According to ML-r2SCAN+rVV10, hexagonal Mg(0001) deposited on cubic ScAuSn(110) (remark: this method failed a lab check) has a W_sep of 1.68 J/m^2.